Predictions of a model fitted to DFT for real and hypothetical materials:

At the ML-r2SCAN+rVV10 level, C16H32O4 (P-1) shows an effective mass (holes) of 8 m0.
At the ML-r2SCANh level, Sr2HgGe3(AsO4)6 (C2/m) shows a predicted band gap Eg of 3.8 eV.